Properties predicted by machine learning for possibly hypothetical materials (not first-principles results)

## Ga2(ThN2)3 (P31)
ML-r²SCAN results
average electron effective mass: 1.07 m₀

## BaGe4O4 (Cm)
ML-r²SCAN results
incompressibility: 44.6 GPa

## Pd2Si/O-terminated diamond(001)
ML-r²SCAN results
interface energy E_int: -1.27 J/m2

## SiSe2(010) (Ibam) on a CaZrO3(001) (Pnma) substrate
ML-r2SCAN+rVV10 with HSE06 band edges results
valence band offset (SiSe2 relative to CaZrO3): 0.44 eV

## amorphous In0.8Mg0.2O1.4 on 4H-SiC
ML-r2SCAN with hybrid band edges results
remark: a learned potential made the glass; this method failed a lab check
conduction band offset (barrier for electrons): -1.85 eV

## GaHf4N3 (R-3m)
ML-r²SCAN results
estimated band gap: 0.00 eV

## La2Ni4Zn5 (Fmmm), (131) surface
ML-r²SCAN results
surface formation energy: 1.24 J/m2

## Sc(0001) on MoN-ended MoN(11−20) (δ-MoN structure)
ML-r2SCAN+rVV10 results
remark: this method failed a lab check
interface separation energy: 4.50 J/m2

## ZrCo5Ga7 (Imm2)
ML-r²SCAN results
enthalpy of formation: -0.27 eV/atom

## orthorhombic TaBiO4
ML-HSE06 with spin-orbit coupling where it matters, over all directions results
average electron effective mass: 1.04 m₀

## Ca2SnS3 (Immm)
ML-r²SCAN results
modulus of elasticity in shear: 36.9 GPa

## CuAl(001) (C2/m)/LaInO3(100) (Pnma) contact
ML-r2SCAN+rVV10 with HSE06 band edges results
remark: this method failed a lab check
barrier height ΦBn: 0.98 eV